Estimates for ideal, clean interfaces

## cubic VH2(110)/rock-salt ThGe(100) junction
estimated r2SCAN+rVV10 results
work of separation (WoS): 2.48 J m⁻²

## Fd-3m YPt2(111) on P63/mmc Nb2AlC(0001)
estimated r2SCAN+rVV10 results
work of separation (WoS): 4.97 J m⁻²

## film of AgMg(110) on baddeleyite-structured HfO2(111)
estimated r2SCAN+rVV10 results
remark: this method failed a lab check: a work of adhesion's change between two substrates
interfacial cleavage energy: 0.94 J m⁻²

## cubic CoSi2(111)/cubic V3Si(100) junction
estimated r2SCAN+rVV10 results
work of separation (WoS): 4.04 J m⁻²